TiSe2 contact to single-layer SnS | ML-r²SCAN+rVV10 | unrelaxed W_sep: 0.35 J/m2
bilayer SnTe2 | ML-r²SCAN+rVV10 (remark: this method failed a lab check) | separation energy per unit area: 0.323 J/m2
glassy Ge–Si–Se (38 at.% Ge, 31 at.% Si and 31 at.% Se) | ML-r²SCAN+rVV10 (remark: a learned potential made the glass) | formation energy per atom: -0.03 eV per atom
HfTi3O8 (C222) | ML-r²SCAN+rVV10 | hole effective mass: 2.86 m0
strontium zinc chloride (SrZn2Cl6) (P-31m, #162), (11-20) surface, from the bulk band edges | ML-HSE06 | IP: 8.48 eV
amorphous As10Ge4Se86 | ML-r²SCAN+D3 (remark: a learned potential made the glass) | estimated electronic band gap ignoring tail states: 1.65 eV
Mn3Sb4(N2H4)2(AsH)2S8 (P-1, #2), (010) surface, from the bulk band edges | ML-HSE06 | IP: 5.45 eV
HgZn2O3 (Cc), (010) surface, from the bulk band edges | ML-r2SCAN | IP: 5.89 eV
Mg on a-Al2O3, with 7 O/nm² at the interface | ML-r2SCAN (remark: a learned potential made the glass) | rigid work of separation: 2.92 J/m2
NiHf (Pnma), Ni and Hf on each other's sites, charge: 0 | ML-r2SCAN | energy cost of swapping two nearby atoms: 3.73 eV
CsK2SbS4 (P2221, #17) | ML-HSEsol (remark: without LO-TO splitting) | maximum zone-center phonon frequency (no LO-TO splitting): 393 1/cm
Ta4ON4 (I4/m), neutral O vacancy, O-rich | ML-r2SCAN | formation energy: 4.65 eV
TiNi2Ga/c-BN(001) interface | ML-r²SCAN with HSE06 band edges (remark: this method failed a lab check) | electron barrier height: 3.08 eV
Zr (P63/mmc, #194), dilute Sc impurity | ML-r2SCAN | enthalpy of solution from the pure element: -0.02 eV
BaAsO3 (P21/c, #14) | ML-r²SCAN, quasi-harmonic to first order | r2SCAN-calculated average linear thermal expansivity at T = 300 K: 13.9 ppm/K
HfGaAl intermetallic (I41/amd, #141) | ML-r2SCAN | plasma energy ħω_p: 3.80 eV
Si3Pt on a-ZrO2 | ML-r2SCAN (remark: a learned potential made the glass) | rigid work of separation: 2.25 J/m2
Hf2ZnSiMo4 (P42/m) | ML-r2SCAN | estimated band gap Eg: 0.00 eV
sodium cadmium oxide (Na4CdO3) (R-3m, #166), (0001) surface | ML-r2SCAN | γ_surf: 0.44 J/m2
KRu intermetallic (Im-3m, #229), (321) surface | ML-r2SCAN | vacuum work function: 2.10 eV
Ir(111) coating on NbN(110) | ML-r²SCAN+rVV10 (remark: this method failed a lab check) | interface separation energy: 4.25 J/m2
rubidium holmium selenide (RbHoSe2) (Cc, #9), (010) surface | an ML model of the study of adsorption in HSE06 (starting from r²SCAN+rVV10's structures) | ΔE_ads(CO) at the HSE06 level: -0.45 eV
β-Al0.5Ga1.5O3/β-Al1.25Ga0.75O3 on β-AlGaO3(001) | an ML model of a dielectric-dependent hybrid + spin-orbit coupling (remark: this method failed a lab check) | conduction band offset ΔEc (positive if lower in β-Al0.5Ga1.5O3): 0.79 eV
glassy Si-Mg-O-N (cation ratio Si:Mg = 51:49, N/(N+O) = 0.07) | an ML model of a learned potential | mass density: 2.66 g/cm^3
K2ZnSeF2 (Pnma, #62) | ML-r2SCAN | ε∞ (r2SCAN): 2.98
amorphous As83La17 oxynitride with 13% N | ML-r2SCAN (remark: a learned potential made the glass) | formation energy per atom: -1.94 eV per atom
CoIr3 intermetallic (P-6m2, #187), Ir vacancy (V_Ir) diffusion, path: the easiest | ML-r²SCAN on a learned potential's paths | migration barrier: 2.06 eV
Ag3Sn(001) (Pmmn)/CsBr(110) (Pm-3m) | ML-r²SCAN+rVV10 with HSE06 band edges (remark: this method failed a lab check) | electron barrier height: 2.71 eV
hafnium gallium oxide (Hf3GaO) (Cmcm, #63), (010) surface | ML-r2SCAN | vacuum work function: 3.71 eV
potassium magnesium manganese chloride (K3MgMn2Cl9) (P-3m1, #164) | ML-r²SCAN+U+rVV10 | enthalpy of formation: -2.02 eV per atom
bilayer ZnTa2F12 | ML-r²SCAN+rVV10 (remark: this method failed a lab check) | separation energy per unit area: 0.319 J/m2
a-Ho0.6Al0.4O1.5 on single-layer WSe2 | ML-r²SCAN with hybrid band edges (remark: a learned potential made the glass; this method failed a lab check; 4f levels left out) | conduction band offset ΔEc (positive if lower in WSe2): 2.39 eV